Output of a DFT surrogate for possibly hypothetical materials.

| crystal | space group | case | method | result |
|---|---|---|---|---|
| Dy2TeSe2 | Pnma | at 300 K | ML-r2SCAN meta-GGA | isotopically pure lattice thermal conductivity 1.7 W/(m K) |
| Y2Cu24Si3Se21 | P-1, triclinic | - | ML-r2SCAN+rVV10 | mean lattice thermal conductivity with one isotope of each element at 300 K by the Boltzmann equation in r2SCAN 0.5 W/(m K) |
| S2Si4O7(NO4)4 | P-1, triclinic | at 300 K | ML-r2SCAN+U | isotopically pure lattice thermal conductivity 1.6 W/(m K) |
| strontium indate (SrIn2O4) | Fd-3m, cubic | - | ML-r2SCAN meta-GGA | mean lattice thermal conductivity with one isotope of each element at 300 K by the Boltzmann equation in r2SCAN 9 W/(m K) |